# Predictions of a model fitted to DFT for real and hypothetical materials

Q: What does ML-r²SCAN give for LuMg12Ti3In3Au3 (Pm)?
A: The small-sphere absorption in water over the 400–700 nm range is 14.0 μm²/μm³.

Q: What does ML-r²SCAN give for PtPdIrYb (P3m1, No. 156)?
A: The min. plasma freq. is 2.23 eV.

Task: estimate the ML-r²SCAN result for ZrNb2 (C2/m).
Answer: luminous transmittance of a 10 nm thick film 20.5 %

Task: estimate the ML-r²SCAN result for CdGa2SnO6 (R3).
Answer: effective mass of electrons in the (001) plane 0.227 m_0